ML estimates for possibly hypothetical materials.

a-SiO2/a-HfO2 (Tm oxide layer, 10.9×10¹⁴ cations cm⁻²) was studied in ML-r2SCAN meta-GGA (remark: a learned potential made the glass; this method failed a lab check; the HfO2 is largely crystalline), where its ΔVth equals -0.244 V.
CdInPS (Pmm2) was studied in ML-r2SCAN meta-GGA, where its bulk modulus equals 62 GPa.
amorphous S36Se21W43 was studied in ML-r2SCAN with HSE06's shift (remark: a learned potential made the glass; this method failed a lab check), where its estimated E_Tauc equals 2.21 eV.
Within ML-r2SCAN meta-GGA, a-SiO2 covered by Si3Ta (remark: a learned potential made the glass; this method failed a lab check) is found to have an effective workfunction Φ_eff of 4.31 eV.
the Th(100)/Sr2PdO3(001) interface was studied in ML-r2SCAN+rVV10 with HSE06 band edges (remark: this method failed a lab check), where its Schottky barrier Φn equals 0.44 eV.
Within ML-HSE06 hybrid DFT, the (11-20) surface plane of copper metagermanate (CuGeO3) (R-3) (from the bulk band edges) is found to have an IP of 8.84 eV.
The (1 0 -1) surface plane of LiMgFeTi2PtO8 (P-1) was studied in ML-RPBE, where its adsorption energy of atomic oxygen at the GGA-RPBE level equals 1.64 eV.
Within ML-r2SCAN meta-GGA, Ru in the Al matrix (T = 400 K) is found to have a ΔG_seg (bulk → GB) of -0.49 eV.